Learned estimates of DFT results for real and hypothetical materials (not calculations)

1. Rh3NbMg2 (space group P4/mmm, no. 123): ML-r²SCAN 550 nm reflectance 50 %
2. Mo4NbTi (space group F-43m, no. 216): ML-r²SCAN 550 nm reflectance 64 %
3. La2Zn4As2Ir2Pd (space group P-4, no. 81): ML-r²SCAN 550 nm reflectance 49 %
4. Ti3Mo2C3N2 (space group R-3m): ML-r²SCAN 550 nm reflectance 42 %
5. ScNi2Ga8 (space group C2/m): ML-r²SCAN 550 nm reflectance 63 %
6. Bi2In2Zn (space group P4/mbm, no. 127): ML-r²SCAN 550 nm reflectance 77 %
7. InAlNb2LaBa9 (space group P1, no. 1): ML-r²SCAN 550 nm reflectance 52 %
8. SrCdEr (space group P-62m, no. 189): ML-r²SCAN 550 nm reflectance 55 %
9. SnIr4B3 (space group Pmmm, no. 47): ML-r²SCAN 550 nm reflectance 47 %
10. RuTiC (space group P-62m, no. 189): ML-r²SCAN 550 nm reflectance 55 %
11. Al4AuBa2Ge3 (space group P-4m2, no. 115): ML-r²SCAN 550 nm reflectance 54 %
12. Al13Ti (space group C2/m, no. 12): ML-r²SCAN 550 nm reflectance 78 %
13. In2La3 (space group P4/mbm, no. 127): ML-r²SCAN 550 nm reflectance 55 %
14. CuScLaSb2 (space group P4/nmm, no. 129): ML-r²SCAN 550 nm reflectance 43 %
15. Zn9Ir2La (space group I41/amd, no. 141): ML-r²SCAN 550 nm reflectance 58 %
16. Ba2SnBiP (space group P21/m): ML-r2SCAN+rVV10 550 nm reflectance 37 %
17. Te8In2V (space group C2/m, no. 12): ML-r²SCAN 550 nm reflectance 47 %
18. CaAg6Ge2 (space group Pm): ML-r²SCAN 550 nm reflectance 60 %
19. RuTi3P (space group Imma, no. 74): ML-r²SCAN 550 nm reflectance 54 %
20. Ru18MnTi7Mg7 (space group P4/mmm, no. 123): ML-r²SCAN 550 nm reflectance 54 %
21. InAg2Sr (space group Pnma, no. 62): ML-r²SCAN 550 nm reflectance 65 %
22. AgMg3Sc (space group C2/m, no. 12): ML-r²SCAN 550 nm reflectance 62 %
23. GaZnCu2Y (space group Imm2, no. 44): ML-r²SCAN 550 nm reflectance 63 %
24. CaRhAg (space group Imma): ML-r²SCAN 550 nm reflectance 58 %